ML-r2SCAN+U on a learned potential's paths gives migration of the barium vacancy in Ba3Ge2O7 [I4/mmm] (ion charge: 2, path: the easiest) a migration barrier of 2.27 eV.